Machine-learning estimates, not calculations

Q: What does ML-r²SCAN+rVV10 give for Ti3AlN(100) (Pm-3m) on top of MgAl2C2(0001) (P-3m1) (remark: this method failed a lab check: work of separation)?
A: The work of separation is 2.15 J/m².

Task: estimate the ML-r²SCAN+rVV10 result for I4/mmm Mn2Au(103) on P21212 Pd7Se4(110).
Answer: work of separation 2.48 J/m²

Q: What does ML-r²SCAN+rVV10 give for NiSi(001) (Pnma) on top of CoPt(100) (P4/mmm)?
A: The work of separation is 4.4 J/m².

Q: What does ML-r²SCAN+rVV10 give for P63/mmc Os(0001) on Fm-3m LiF(100) (remark: this method failed a lab check: work of separation)?
A: The work of separation is 0.42 J/m².

Q: What does ML-r²SCAN+rVV10 give for Fe3Si(111) (Fm-3m) on top of Mo3Si(111) (Pm-3n)?
A: The work of separation is 5.62 J/m².

Q: What does ML-r²SCAN+rVV10 give for P3121 GaPO4(10-10) on P4/nmm LaCuOSe(100)?
A: The work of separation is 0.72 J/m².

Q: What does ML-r²SCAN+rVV10 give for Pm-3m HoTl(110) on P4/nmm CuMnAs(001)?
A: The work of separation is 2.66 J/m².

Q: What does ML-r²SCAN+rVV10 give for a film of Tl(0001) on rhenium trioxide-structured ReO3(110) (remark: this method has passed no lab check, and failed one on pairs that react)?
A: The work of separation is 0.72 J/m².

Q: What does ML-r²SCAN+rVV10 give for I4/mmm Pt2Si(101) on Cmcm AgCuS(100) (remark: this method failed a lab check: work of separation)?
A: The work of separation is 1.54 J/m².

Task: estimate the ML-r²SCAN+rVV10 result for Ba3SnO(100) (Pm-3m) on top of Rh2O3(100) (Pbcn) (remark: this method failed a lab check: work of separation).
Answer: work of separation 2.91 J/m²

Q: What does ML-r²SCAN+rVV10 give for TiSi2(010) (Cmcm) on top of Y3Ge5(011) (Fdd2)?
A: The work of separation is 2.34 J/m².

Q: What does ML-r²SCAN+rVV10 give for NbGe2(0001) (P6_222) on top of AuSn(10-10) (P6_3/mmc)?
A: The work of separation is 1.7 J/m².